formula  symmetry  system  functional  polycrystalline lattice thermal conductivity (100 nm grain size) [W/mK]
monoclinic Mn₈V₄Cr₁₄Ga₇O₄₇  Cm, monoclinic  at T = 300 K  ML-r2SCAN+U  7.5
monoclinic FePS  P2₁/c, monoclinic  at T = 300 K  ML-DFT (r2SCAN)  29.8
anti-bixbyite Mg₃Sb₂  -  at T = 300 K  ML-DFT (r2SCAN)  1.87
triclinic EuTm₂Nb₂SbO₁₂  P1̄, triclinic  at T = 300 K  ML-DFT (r2SCAN)  2.17
monoclinic beryllium aluminum fluoride BeAlF₅  P2₁/c, monoclinic  at T = 300 K  ML-DFT (r2SCAN)  4.5
IrPTe  Pbca  at 300 K  ML-DFT (r2SCAN)  11.5
rhombohedral manganese scandium cerium sulfide MnSc₂CeS₆  R3, rhombohedral  at T = 300 K  ML-DFT (r2SCAN)  1.69
CsV  P-43n  at 300 K  ML-DFT (r2SCAN)  0.76
triclinic calcium cadmium nickel oxide Ca₃CdNi₄O₈  P1̄, triclinic  at T = 300 K  ML-DFT (r2SCAN)  4.8
hexagonal radium antimonide RaSb  P6̄2m, hexagonal  at T = 300 K  ML-r2SCAN+rVV10  1.11
tetragonal Sr₅TeS₄  I4/m, tetragonal  at T = 300 K  ML-r2SCAN+rVV10  3.23
orthorhombic barium neodymium selenide Ba₂Nd₂Se₅  Cmce, orthorhombic  at T = 300 K  ML-DFT (r2SCAN)  0.98
ZnCuFe4O8  F-43m  at 300 K  ML-r2SCAN+U  6.0
Na2PtSe2  P63/mmc  at 300 K  ML-DFT (r2SCAN)  1.97
orthorhombic Nb₂P₆SeS₁₆  Pca2₁, orthorhombic  at T = 300 K  ML-r2SCAN+rVV10  0.88
MgFe2Ge4BiTe9  P-4  at 300 K  ML-DFT (r2SCAN)  0.82
triclinic BiV(BO₃)₂  P1̄, triclinic  at T = 300 K  ML-r2SCAN+U  3.90
monoclinic Ba₂Ca₂TcAsO₄F₉  Pc, monoclinic  at T = 300 K  ML-DFT (r2SCAN)  0.93
monoclinic SbS₂F  Cc, monoclinic  at T = 300 K  ML-DFT (r2SCAN)  1.38
VSr2O6  C2/c  at 300 K  ML-DFT (r2SCAN)  1.40
triclinic La₂Si₂O₇  P1, triclinic  at T = 300 K  ML-DFT (r2SCAN)  1.68
LaSn3SiP3S12  P1  at 300 K  ML-DFT (r2SCAN)  0.50
orthorhombic magnesium cadmium sulfide MgCd₂S₃  Imm2, orthorhombic  at T = 300 K  ML-r2SCAN+rVV10  3.88
cubic silver lanthanum telluride AgLa₅Te₈  F4̄3m, cubic  at T = 300 K  ML-r2SCAN+rVV10  0.69
orthorhombic RhPSe  Pbca, orthorhombic  at T = 300 K  ML-DFT (r2SCAN)  12.6
rhombohedral francium zinc phosphide Fr₄ZnP₂  R3̄m, rhombohedral  at T = 300 K  ML-r2SCAN+rVV10  0.55
triclinic Sr₂FeTeO₆  P1, triclinic  at T = 300 K  ML-r2SCAN+U  1.65
monoclinic SO₃  Pc, monoclinic  at T = 300 K  ML-DFT (r2SCAN)  1.54
orthorhombic thallium gadolinium copper sulfide TlGd₂CuS₄  Cmcm, orthorhombic  at T = 300 K  ML-DFT (r2SCAN)  1.20
SrHgY4S8  R3m  at 300 K  ML-r2SCAN+rVV10  1.22
Ba3Al2As4  C2/c  at 300 K  ML-r2SCAN+rVV10  0.98
triclinic SnPSe₂S₂  P1̄, triclinic  at T = 300 K  ML-r2SCAN+rVV10  0.77